ML estimates for known or invented materials:

ML-r²SCAN run on (001) tetragonal Ba1 Mn1 O2 surface (I-42d) finished: ionization energy = 2.4 eV
ML-r2SCAN+D4 run on Bi2OS2 (P4/nmm), (001) surface finished: ionization energy = 5.3 eV
ML-r2SCAN+rVV10 run on CsHgScTe3 (Cmcm), (131) surface finished: ionization energy = 4.6 eV
ML-r2SCAN+rVV10 run on Rb3GeTe3 (C2/c), (010) surface finished: ionization energy = 3.4 eV
ML-r²SCAN run on Tb4La2O9 (P21/c), (100) surface (remark: 4f levels left out) finished: ionization energy = 4.7 eV
ML-r2SCAN+rVV10 run on (001) triclinic O8 Sn1 Zr3 surface (P-1) finished: ionization energy = 7.2 eV
ML-r²SCAN run on (0001) rhombohedral Rb2 Sr8 Te9 surface (R-3m) finished: ionization energy = 1.8 eV
ML-r²SCAN run on (010) orthorhombic As6 Na1 Rb6 Y1 Zr2 surface (Ibam) finished: ionization energy = 2.2 eV
ML-r²SCAN run on BaCu6HgBi6O14 (R-3), (12-32) surface finished: ionization energy = 4.2 eV
ML-r²SCAN run on (111) monoclinic Ac1 Li1 Np1 O5 surface (C2/c) finished: ionization energy = 5.0 eV
ML-r2SCAN+rVV10 run on (210) orthorhombic Fe1 Fr2 Se2 surface (Ibam) finished: ionization energy = 2.2 eV
ML-r²SCAN run on Ba3Al3Sn2SbO14 (P321), (10-10) surface finished: ionization energy = 5.5 eV
ML-r2SCAN+rVV10 run on (100) triclinic Bi2 F10 O24 P8 Zr3 surface (P-1) finished: ionization energy = 8.2 eV
ML-r2SCAN+U run on (110) tetragonal Cu1 F6 Zn2 surface (P42/mnm) finished: ionization energy = 7.8 eV
ML-r2SCAN+rVV10 run on (10-1) triclinic Cs3 In1 Sb2 surface (P-1) finished: ionization energy = 2.3 eV
ML-r²SCAN run on (111) cubic zinc orthovanadate surface (P4332) finished: ionization energy = 7.5 eV
ML-r2SCAN+rVV10 run on (116) tetragonal Cd1 Fe2 Te4 surface (I-4) finished: ionization energy = 5.3 eV
ML-r²SCAN run on (100) tetragonal Al1 Ge1 Re1 surface (I4mm) finished: ionization energy = 4.5 eV
ML-r2SCAN+rVV10 run on (01-1) triclinic Ir2 Sb1 Sc1 Te1 Zr1 surface (P-1) finished: ionization energy = 4.0 eV
ML-r2SCAN+rVV10 run on (101) tetragonal Hg4 Mg1 Te5 surface (I-4) finished: ionization energy = 5.3 eV
ML-r2SCAN+rVV10 run on MgYBO4 (Pnma), (100) surface finished: ionization energy = 5.3 eV
ML-r²SCAN run on (010) monoclinic B1 Gd3 O36 Ta12 surface (Cm) finished: ionization energy = 6.8 eV
ML-r2SCAN+rVV10 run on InAl4As5 (I-4), (210) surface finished: ionization energy = 5.6 eV
ML-r²SCAN run on (100) triclinic Cl1 Cr1 Mo1 O4 surface (P-1) finished: ionization energy = 7.3 eV
ML-r2SCAN+rVV10 run on (110) orthorhombic B3 K1 Se5 surface (Pna21) finished: ionization energy = 4.8 eV
ML-r²SCAN run on (100) orthorhombic Cl4 K10 N1 P1 S8 surface (Imm2) finished: ionization energy = 4.2 eV
ML-r²SCAN run on (010) monoclinic As4 Mn1 surface (Cc) finished: ionization energy = 4.9 eV
ML-r²SCAN run on (010) monoclinic O26 Te1 Zn18 surface (Cc) finished: ionization energy = 6.0 eV
ML-r2SCAN+rVV10 run on (001) tetragonal lead tetrafluoride surface (I4/mmm) finished: ionization energy = 10.3 eV
ML-r2SCAN+rVV10 run on (001) orthorhombic Hf1 S5 Sn1 Sr1 surface (Imma) finished: ionization energy = 5.9 eV
ML-r²SCAN run on (101) tetragonal Ba1 Li1 O5 Sr1 Ta1 surface (P4/nmm) finished: ionization energy = 4.5 eV
ML-r2SCAN+rVV10 run on (121) monoclinic In1 S4 Ta1 surface (P2/c) finished: ionization energy = 6.5 eV